Surrogate-model predictions

According to surrogate r²SCAN+rVV10, tetragonal MgF$_{2}$(100) with a rhombohedral InF$_{3}$(01-12) overlayer has a work of separation W$_{sep}$ of 0.98 J/m^2.